Within ML-r2SCAN, an amorphous SiO₂–HfO₂ dielectric stack incorporating a layer of Ga–Sm–O with cation fractions of 75% Ga and 25% Sm (remark: a learned potential made the glass; this method failed a lab check; the HfO2 is largely crystalline) is found to have a Vth shift of -0.084 V.
Within ML-r2SCAN, an amorphous SiO₂–HfO₂ dielectric stack incorporating a layer of Ta–Ca–O with cation fractions of 50% Ta and 50% Ca (remark: a learned potential made the glass; this method failed a lab check; the HfO2 is largely crystalline) is found to have a Vth shift of -0.488 V.
Within ML-r2SCAN, an amorphous SiO₂–HfO₂ dielectric stack incorporating a layer of Na–Al–O with cation fractions of 75% Na and 25% Al (remark: a learned potential made the glass; this method failed a lab check; the HfO2 is largely crystalline) is found to have a Vth shift of -1.206 V.
Within ML-r2SCAN, an amorphous SiO₂–HfO₂ dielectric stack incorporating a layer of V–Ga–O with cation fractions of 75% V and 25% Ga (remark: a learned potential made the glass; this method failed a lab check; the HfO2 is largely crystalline) is found to have a Vth shift of -0.105 V.
Within ML-r2SCAN, an amorphous SiO₂/HfO₂ stack with a layer of holmium oxide at a cation areal density of 10.9×10¹⁴ cm⁻² (remark: a learned potential made the glass; this method failed a lab check; the HfO2 is largely crystalline) is found to have a Vth shift of -0.340 V.
a-SiO₂/(Rb,La)Ox/a-HfO₂ (interlayer with Rb:La = 50:50 and 3.6×10¹⁴ cations cm⁻²) was studied in ML-r2SCAN (remark: a learned potential made the glass; this method failed a lab check; the HfO2 is largely crystalline), where its Vth shift equals -1.376 V.
amorphous SiO2/HfO2 with an oxide layer of 75% Ti and 25% B was studied in ML-r2SCAN (remark: a learned potential made the glass; this method failed a lab check; the HfO2 is largely crystalline), where its Vth shift equals -0.097 V.
Within ML-r2SCAN, an amorphous SiO₂–HfO₂ dielectric stack incorporating a layer of Pm–Be–O with cation fractions of 75% Pm and 25% Be (remark: a learned potential made the glass; this method failed a lab check; the HfO2 is largely crystalline) is found to have a Vth shift of -0.442 V.
an amorphous SiO₂–HfO₂ dielectric stack incorporating a layer of Y–Sc–O with cation fractions of 75% Y and 25% Sc was studied in ML-r2SCAN (remark: a learned potential made the glass; this method failed a lab check; the HfO2 is largely crystalline), where its Vth shift equals -0.332 V.
Within ML-r2SCAN, an amorphous SiO₂–HfO₂ dielectric stack incorporating a layer of W–Na–O with cation fractions of 75% W and 25% Na (remark: a learned potential made the glass; this method failed a lab check; the HfO2 is largely crystalline) is found to have a Vth shift of -0.670 V.
Within ML-r2SCAN, amorphous SiO2/HfO2 with an oxide layer of 75% Sn and 25% Ti (remark: a learned potential made the glass; this method failed a lab check; the HfO2 is largely crystalline) is found to have a Vth shift of -0.071 V.
Within ML-r2SCAN, amorphous SiO2/HfO2 with an oxide layer of 75% Rb and 25% Al (remark: a learned potential made the glass; this method failed a lab check; the HfO2 is largely crystalline) is found to have a Vth shift of -1.631 V.
Within ML-r2SCAN, an amorphous SiO₂–HfO₂ dielectric stack incorporating a layer of Tb–Ba–O with cation fractions of 75% Tb and 25% Ba (remark: a learned potential made the glass; this method failed a lab check; the HfO2 is largely crystalline) is found to have a Vth shift of -0.723 V.
an amorphous SiO₂–HfO₂ dielectric stack incorporating a layer of La–Sn–O with cation fractions of 50% La and 50% Sn was studied in ML-r2SCAN (remark: a learned potential made the glass; this method failed a lab check; the HfO2 is largely crystalline), where its Vth shift equals -0.366 V.
an amorphous SiO₂–HfO₂ dielectric stack incorporating a layer of W–Ce–O with cation fractions of 75% W and 25% Ce was studied in ML-r2SCAN (remark: a learned potential made the glass; this method failed a lab check; the HfO2 is largely crystalline), where its Vth shift equals -0.393 V.